{"formula": "KNa(NO3)2", "sg": "I41/a", "xc": "ML-r²SCAN", "predicted E_gap [eV]": 4.1}
{"formula": "interface of Hg0.3125Mg0.6875Se0.75Te0.25 with CdS0.5Se0.3125Te0.1875, (001) orientation, at the in-plane lattice constant of GaSb", "xc": "ML-HSE06 + spin-orbit coupling", "remark": "this method failed a lab check", "conduction band discontinuity ΔE_c (positive if higher in CdS0.5Se0.3125Te0.1875) [eV]": -0.2}